Values estimated by a neural network for possibly hypothetical materials (not first-principles results).

ML-r2SCAN+rVV10 predicts that AgGaTeO in Cc has a mean lattice thermal conductivity with one isotope of each element at 300 K by the Boltzmann equation in r2SCAN of 1.00 W/(m K).
ML-r2SCAN+rVV10 predicts that potassium mercury tin sulfide (K2Hg3Sn2S8) in P1 (T = 300 K) has an isotopically pure lattice thermal conductivity of 0.51 W/(m K).
ML-r2SCAN predicts that Ba2CaAlO4F in Fmmm (T = 300 K) has an isotopically pure lattice thermal conductivity of 2.26 W/(m K).
ML-r2SCAN+rVV10 gives SnNbO3F in P21/c (T = 300 K) an isotopically pure lattice thermal conductivity of 2.15 W/(m K).